According to ML-DFT-r2SCAN, monoclinic Ba3HSbO6 (C2/c) (remark: without LO-TO splitting) has a maximum zone-center phonon frequency (no LO-TO splitting) of 2201 cm⁻¹.
According to ML-DFT-HSE06, orthorhombic Y3In7As2S12 (Pmn21) has an electronic dielectric constant of 6.4.
According to ML-DFT-r2SCAN, the (001) surface of MoPtB (Pnma) has a workfunction of 5.0 eV.
At the ML-DFT-r2SCAN level, rhombohedral SrPdZn2 (R-3m) shows a B_0 of 55 GPa.
According to ML-r²SCAN and HSE06, Sc4Zr3S12 (P1) has a static dielectric constant of 25.
According to ML-r²SCAN+rVV10, CuAu(101)/S-terminated Ti2SC(0001) (211 MAX structure) (remark: this method failed a lab check) has an interfacial work of separation of 1.6 J/m^2.
According to ML-DFT-r2SCAN, trigonal Ba2PdGe6(01-13) (P-3m1) has a workfunction of 3.3 eV.
According to ML-DFT-r2SCAN, orthorhombic ZnZrInPd (Pmmm) has a plasma energy of 4.8 eV.
According to ML-DFT-r2SCAN, CuSi on amorphous HfO2 with 2 O/nm² between them (remark: a learned potential made the glass; this method failed a lab check) has an effective work function of the metal on the dielectric of 4.0 eV.
According to ML-r²SCAN with HSE06's shift, amorphous Ag31S69 (remark: a learned potential made the glass; this method failed a lab check) has a predicted optical band gap (Tauc) of 1.2 eV.
At the ML-r²SCAN+rVV10 level, Bi(0001) on La2SiO5(−101) (X1 oxyorthosilicate structure) (remark: this method failed a lab check) shows an interfacial work of separation of 0.4 J/m^2.
According to ML-r²SCAN+rVV10, ε-GaSe(0001) on top of tetragonal InGaAs2(001) [zincblende (100)] (remark: this method failed a lab check) has an interfacial work of separation of 0.3 J/m^2.
According to ML-r²SCAN+rVV10 with HSE06 band edges, O_{S} in tetragonal aluminum thiophosphate (P-42c) (growth conditions most conducive to defect formation) (remark: further charges may be stable) has a formation energy for E_F in the middle of the band gap of 1.0 eV.
At the ML-r²SCAN+rVV10 level, amorphous (SiO2)0.929(TeO2)0.051(Y2O3)0.02 (remark: a learned potential made the glass) shows a mass per unit volume of 2.5 g cm⁻³.
At the ML-DFT-r2SCAN level, V_{O}^0 in tetragonal Pt2AuO6 (P42/mnm) (under oxygen-rich conditions) shows an E_f of 1.6 eV.
According to ML-DFT-r2SCAN, Ti48Al25B27 glass (remark: a learned potential made the glass) has a formation energy of -0.3 eV per atom.